# Learned estimates of DFT results (not first-principles results)

1. WNi4 on GaN(000-1): ML-r2SCAN specific interfacial energy 2.22 J m-2
2. Ti₃CoC in No. 63: ML-r²SCAN, quasi-harmonic to first order αV/3 at 300 K (r2SCAN) 7.4 ppm/K
3. CoPd₆Cu in No. 123: ML-r2SCAN plasma energy 5.64 eV
4. olivine-type Ca₂GeO₄(100)/cuprite Cu₂O(110) stack: ML-r²SCAN+rVV10 with HSE06 band edges hole barrier from the film into the substrate -2.65 eV
5. Zr₃Cr/amorphous ZrO₂ gate stack: ML-r2SCAN (remark: a learned potential made the glass; this method failed a lab check) EWF 3.71 eV
6. Cr₂SbSe₄ in No. 12: ML-r²SCAN+rVV10 estimated energy gap 0.00 eV
7. Tb₃RhC₄ in No. 2: ML-r2SCAN K0 132 GPa
8. LaMg₂Zr₃Sn₃ in No. 129, (001)-oriented surface: ML-RPBE C adsorption energy (RPBE) 3.39 eV
9. CsInAs₄ in No. 5, (001)-oriented surface: ML-r²SCAN+rVV10 surface energy γ 0.27 J m-2
10. BeNiO₂ in No. 123, (110)-oriented surface: ML-r²SCAN+U IP 5.29 eV
11. orthorhombic LaYO₃(100) contacted by hcp Er(101̄0): ML-r²SCAN+rVV10 with HSE06 band edges (remark: this method failed a lab check; 4f levels left out) Schottky barrier height for electrons 1.76 eV
12. monolayer GaTe on NiSi2(111): ML-r²SCAN+rVV10 with HSE06 band edges (remark: this method failed a lab check) Schottky barrier height for electrons 0.91 eV